ML-RPBE gives the (110) face of V$_3$Se in I-4, tetragonal an E$_{ad}$ of C using RPBE of 1.6 eV.
ML-RPBE gives the (011) face of ThSi$_2$ in Cmmm, orthorhombic an OH adsorption energy (RPBE) of -1.2 eV.
ML-r2SCAN+rVV10 with HSE06 band edges predicts that In(101) on Li3PO4(010) (lithiophosphate structure) has an n-type barrier height of 4.1 eV.
ML-DFT (r2SCAN) predicts that AsNbO$_3$ in Fd-3m, cubic has a ΔH$_f$ of -1.9 eV atom⁻¹.
ML-r2SCAN+rVV10 with HSE06 band edges gives an Ir$_2$Si(100) [Pnma] contact to Ba$_2$SnO$_4$(001) [I4/mmm] (remark: this method failed a lab check) an n-type barrier height of 1.1 eV.
ML-HSE06 with spin–orbit coupling predicts that the ZnCdSe (Zn fraction 0.375)/In$_{0.6875}$Al$_{0.125}$Ga$_{0.1875}$As heterojunction on a (001) InP substrate (remark: this method failed a lab check) has a conduction band offset E$_c$(In$_{0.6875}$Al$_{0.125}$Ga$_{0.1875}$As) − E$_c$(Zn$_{0.375}$Cd$_{0.625}$Se) of -0.1 eV.
ML-r2SCAN+rVV10 with HSE06 band edges gives interstitial Mo in WMoS4 in Cmm2 (remark: further charges may be stable) a (+/0) donor level above the valence band of 1.0 eV.
ML-DFT (r2SCAN) gives the (114) face of Li$_8$Cr$_3$C$_6$F$_6$ in I4/mmm, tetragonal a workfunction of 3.0 eV.